Output of a DFT surrogate for possibly hypothetical materials (not calculations):

RbNa2CrO4 [I-42m]
functional: ML-r²SCAN+U
mh*: 9.0 m_0

NaMnPaS4 [Imma, no. 74]
functional: ML-r²SCAN
mh*: 2.23 m_0

TaCr4Cd3Te3O22 [P21]
functional: ML-r²SCAN
mh*: 13.9 m_0

Ac3CoO6 [Cmc2_1, no. 36]
functional: ML-r²SCAN
mh*: 9.5 m_0

Cs2VBr5 [Fmm2, no. 42]
functional: ML-r²SCAN+U+rVV10
mh*: 8.9 m_0

Cs16Cd3Cu9F40 [I4/mmm, no. 139]
functional: ML-r²SCAN+rVV10
mh*: 2.97 m_0

Na9Li3AlGa3F24 [C2/c, no. 15]
functional: ML-r²SCAN
mh*: 25.7 m_0

Cs2KSn2Cl7 [I4/mmm]
functional: ML-r²SCAN+rVV10
mh*: 0.233 m_0

CaLaTcN4 [P2_1/m, no. 11]
functional: ML-r²SCAN
mh*: 3.3 m_0

Zn3SeS2 [Immm, no. 71]
functional: ML-r²SCAN
mh*: 0.50 m_0

C20H18F8I2N4O2 [P-1, no. 2]
functional: ML-r²SCAN+rVV10
mh*: 9.0 m_0

Hf2Pd2AlBi [I-42d, no. 122]
functional: ML-r²SCAN
mh*: 0.97 m_0